* monoclinic Pr2Ti3O9 (space group C2), (12-1) surface plane, from the bulk band edges: ML-r2SCAN (remark: 4f levels left out) ionization potential 6.53 eV
* amorphous Si92Ta8 oxynitride with 22% N: ML-r2SCAN (remark: a learned potential made the glass) predicted gap with tail states 2.76 eV
* orthorhombic AgBiRuO4 (space group Pnma), Ru-site Dy: ML-DD-RSH-CAM (remark: further charges may be stable; 4f levels left out) transition level above valence band (+1/0) 0.70 eV
* a-Ti0.37Mg0.29Bi0.24Hf0.1O1.59: ML-r²SCAN+rVV10 (remark: a learned potential made the glass) formation energy -2.82 eV/atom
* hexagonal Gd3CoAlS7 (space group P63), (11-22) surface plane, from the bulk band edges: ML-HSE06 ionization potential 6.28 eV
* monoclinic Li2Sc2CSe2 (space group C2/c): ML-PBEsol (remark: without LO-TO splitting) highest zone-center phonon 623 cm-1
* amorphous Si57Ge26Al10B7 oxide: ML-r²SCAN with HSE06's shift (remark: a learned potential made the glass; this method failed a lab check) predicted Tauc gap 5.80 eV
* hexagonal Sr3TiBi5 (space group P63/mcm), (10-10) surface plane: ML-r²SCAN+rVV10 work function 3.18 eV
* tetragonal SeO3 (selenium trioxide) (space group P4/nmm), (001) surface plane, from the bulk band edges: ML-r2SCAN ionization potential 9.04 eV
* a-Ge0.06Sb0.25Te0.69: ML-r²SCAN with HSE06's shift (remark: a learned potential made the glass; this method failed a lab check) predicted Tauc gap 0.56 eV
* rhombohedral ScGa3O6 (space group R3), (11-26) surface plane: ML-r2SCAN adsorption energy of O by r2SCAN 2.33 eV
* orthorhombic Sc7NbMo24W16 (space group Cmmm): ML-r2SCAN predicted band gap 0.00 eV
* orthorhombic SiNi(SeO3)3 (space group P212121): ML-r2SCAN hole mass 13.8 m_e
* LaPdGa6 (space group P4/mmm), (110) surface: ML-r2SCAN work function 4.10 eV
* monoclinic Cd2SbCl2 (space group P21/c), Cl-site S: ML-HSE06 (remark: further charges may be stable) transition level above valence band (0/-1) 0.00 eV
* a-B0.18C0.82 (mass density 3.440 g cm⁻³): ML-r²SCAN+rVV10 (remark: a learned potential made the glass) formation energy 0.57 eV/atom
* ZnS0.625Se0.125Te0.25/In0.8125Ga0.1875As0.875Sb0.125 on MgS(001): ML-HSE06+SOC (remark: this method failed a lab check) electron barrier from the first layer into the second -0.82 eV
* triclinic Na21Li3HoCd7Hg14P23 (space group P-1), (100) surface plane: ML-r2SCAN surface energy 0.41 J/m2
* a-SiYAlOxNy (Si:Y:Al = 43:33:24, O:N = 70:30): ML-r²SCAN+rVV10 (remark: a learned potential made the glass) formation energy -2.73 eV/atom
* interface between Fe3Pb and a-SiO2: ML-r2SCAN (remark: a learned potential made the glass) unrelaxed work of separation 0.09 J/m²
* Zn0.875Cd0.125S0.3125Se0.6875/In0.375Ga0.625As, strained to In0.625Al0.375As (001): ML-HSE06+SOC (remark: this method failed a lab check) electron barrier from the first layer into the second -0.51 eV
* tetragonal Sc12CrNi3Sn10 (space group P4/nmm): ML-r2SCAN formation energy -0.65 eV/atom
* trigonal Si4B12O13 (space group P-3m1): ML-r2SCAN electronic permittivity 3.63
* cubic niobium nitride (100) on top of orthorhombic KAs(001): ML-r²SCAN+rVV10 (remark: this method failed a lab check) work of separation 0.46 J/m²